Rough figures, taken from calculations and perturbed at random

formula, space group, case, theory, remark, result
anatase TiO2, I41/amd, N-Y pair (NO–YTi), approximate HSE, N_O–Y_Ti(+4) has rearranged away from the named sites; N_O–Y_Ti(+4) may not be converged; the host may rearrange around N_O–Y_Ti(+4), trap depth Ec − Et (+/4+) 1.45 eV
ferroelectric orthorhombic HfO2, -, Si-Y pair (SiHf–YHf), approximate HSE, -, trap depth Ec − Et (-/0) 5.03 eV
ordered Hf0.5Zr0.5O2, Pc, "La-Y pair (LaZr–YZr), modeled as an ordered alloy", approximate HSE, the host may rearrange around La_Zr–Y_Zr(+1), donor ionization energy (0/+) 4.93 eV